formula & symmetry & system & method & remark & result \\
\hline
manganese (Mn) & No. 217 & dilute Rh solute & ML-r2SCAN meta-GGA & - & impurity solution energy relative to its pure element -1.1 eV \\
1L-PbI2/TiC (100) & - & - & ML-r2SCAN+rVV10 & - & unrelaxed work of separation W_sep 0.3 J/m2 \\
Ag5As5S4Se6 & No. 148 & - & ML-DFT (PBEsol) & - & formation energy per atom -0.1 eV per atom \\
Cs3LuPaF10 & Cm & - & ML-r2SCAN+U & - & estimated band gap 1.7 eV \\
Fm-3m RbI (100) on top of I-42d CdSiAs2 (101) & - & - & ML-r2SCAN+rVV10 with HSE06 band edges & - & hole barrier from RbI into CdSiAs2 -1.7 eV \\
NbB2 contact on GaAs (110) & - & - & ML-r2SCAN meta-GGA & - & specific interface energy γi 1.3 J/m2 \\
GaLu deposited on a-SiO2 & - & - & ML-r2SCAN meta-GGA & a learned potential made the glass; this method failed a lab check & effective metal work function 3.5 eV \\
Ca2In2S5 & No. 164 & - & ML-r2SCAN meta-GGA & - & ion-clamped dielectric constant (r²SCAN) 5.1 \\